Properties predicted by machine learning for real and hypothetical materials (not simulated directly)

Compound	Symmetry	System	Functional	Remark	Result
NaLuTeSe(10$\bar{1}$7) slab	R3m	-	ML-r²SCAN+rVV10	-	surface energy per unit area 0.58 J m-2
MgCl$_2$ (0001)/BaAgP (10$\bar{1}$0)	-	-	ML-r²SCAN+rVV10 with HSE06 band edges	-	valence band offset (MgCl$_2$ relative to BaAgP) -5.80 eV
R-3 CaSnF6(01-12) on Fm-3m SrO(100)	-	-	ML-r²SCAN+rVV10 with HSE06 band edges	-	valence band offset (CaSnF$_6$ relative to SrO) -5.71 eV
AlSb/Ga$_{0.125}$Al$_{0.875}$Sb on a (001) GaSb substrate	-	-	ML-HSE06+SOC	this method failed a lab check	valence band offset (AlSb relative to Al$_{0.875}$Ga$_{0.125}$Sb) -0.06 eV
InP$_{0.375}$As$_{0.625}$/In$_{0.6875}$Ga$_{0.3125}$As$_{0.6875}$P$_{0.3125}$ on a (001) InP substrate	-	-	ML-HSE06+SOC	this method failed a lab check	valence band offset (InAs$_{0.625}$P$_{0.375}$ relative to In$_{0.6875}$Ga$_{0.3125}$As$_{0.6875}$P$_{0.3125}$) 0.05 eV
Be3MnSe4	I-42m	-	ML-r²SCANh	-	electronic part of the relative permittivity (ε$_{el}$) 5.59
sodium beryllium selenide Na$_2$BeSe$_2$	Ibam	-	ML-r²SCAN+rVV10, without spin-orbit coupling, over all directions	-	conduction-band effective mass 0.254 m₀
Fe (110) on top of K-ended cubic perovskite-type KMgF$_3$ (001)	-	-	ML-r²SCAN+rVV10 with HSE06 band edges	-	n-type Schottky barrier 4.22 eV
silver iron tin oxide AgFeSnO$_4$	P2$_1$/c	-	ML-r²SCAN+U	-	E$_{form}$ -1.44 eV/atom
Zr17InCo3Bi3Sb3	P63/mcm	-	ML-DFT-r2SCAN	-	average linear thermal expansion coefficient at 300 K 9.4 ×10⁻⁶ K⁻¹
Ta(110) on O-ended PtCoO2(0001) (delafossite structure)	-	-	ML-r²SCAN+rVV10	this method failed a lab check	reversible work per unit area to separate the interface into two free surfaces 5.26 J m-2
YSi$_2$ (yttrium disilicide)	R$\bar{3}$m	-	ML-DFT-r2SCAN	-	E$_{form}$ -0.54 eV/atom
MoSi$_2$ on top of Ge (111)	-	-	ML-r²SCAN with HSE06 band edges	this method failed a lab check	n-type Schottky barrier 0.70 eV
single-layer SnS contacted by ZrC (100)	-	-	ML-r²SCAN+rVV10 with HSE06 band edges	this method failed a lab check	n-type Schottky barrier 1.19 eV
titanium gallium carbide Ti$_5$Ga$_3$C	P6$_3$/mcm	(0001) face	ML-DFT-r2SCAN	-	surface energy per unit area 2.06 J m-2
ZrFeGa$_2$ intermetallic	Cmcm	-	ML-r²SCAN, quasi-harmonic to first order	-	α$_V$/3 at 300 K (r2SCAN) 11.6 ×10⁻⁶ K⁻¹
Ga$_{0.5}$In$_{0.5}$As/Mg$_{0.6875}$Hg$_{0.3125}$Se on a (001) InP substrate	-	-	ML-HSE06+SOC	this method failed a lab check	conduction band offset (Hg$_{0.3125}$Mg$_{0.6875}$Se relative to In$_{0.5}$Ga$_{0.5}$As) 0.24 eV
La3Cu4Ga4	F-43m	(110) surface	ML-DFT-r2SCAN	-	work function Φ 3.19 eV
Hf10Po3Ge13	Pmc21	-	ML-DFT-PBEsol	-	modulus of rigidity (G) 66 GPa
Tl$_9$Re$_9$Pb$_2$Se$_{12}$Cl$_{16}$	P$\bar{1}$	-	ML-r²SCAN+rVV10	-	E$_{form}$ -0.85 eV/atom
NaAgSn$_2$Br$_3$Cl$_3$	R3	-	ML-DFT-r2SCAN	-	electronic part of the relative permittivity (ε$_{el}$) 3.97
BaHI$_3$O$_9$	P2$_1$/c	$\mathrm{K_{Ba}}$	ML-r²SCAN with HSE06 band edges	further charges may be stable	(0/-) defect level above the top of the valence band 1.07 eV
W (110) on top of Sr-ended cubic perovskite-type SrVO$_3$ (001)	-	-	ML-r²SCAN+rVV10	this method failed a lab check	reversible work per unit area to separate the interface into two free surfaces 1.38 J m-2
Sr$_3$Ca$_3$Y$_2$Pt$_8$ intermetallic	Pm	-	ML-DFT-r2SCAN	-	E$_{form}$ -1.01 eV/atom